Estimates, from a fitted model

ML-estimated band gap [eV]
In0.7Ga0.3Al2Te3 1.62
BeIn4As4Se 0.90
MoS6Rh2 1.25
Sr0.9BeSnHg0.1S4 2.81
V0.95P0.05O2 0.77
LiPrTe2 1.58
MnH2O3 [No. 12] 2.00
Ag3Gd2I9 2.96
Hg3B2S6 2.44
Nb0.15V0.85FeMoO7 [No. 2] 2.22
Ti0.9S0.1CoSb 0.73
Ca2MgC1.9Na0.1O7 6.74
Fe0.7Au0.3CO3 2.44
InBiBa2Te5 1.18
PdBi38O58 2.50
Yb2Tl0.75Cu0.25AsS7 1.56
CrGd2NdS9Sc2 1.26
Cu0.6Al0.9Se2.4 1.39
C4Sr19Na19Hg7N4S19 1.94
BiCa3S3F3 1.84
GaP0.92As0.08 2.16
SbVOs 0.75
Cu1.728Ba0.192O0.9N0.18 1.65
PrBaSi2S6 3.23